- C10Rb8Ru2N4F4 (C2/m): ML-r2SCAN+rVV10 electron effective mass 3 m_e
- trigonal Pb2MgCl6 (P-3, trigonal): ML-r2SCAN+rVV10 electron effective mass 1.0 m_e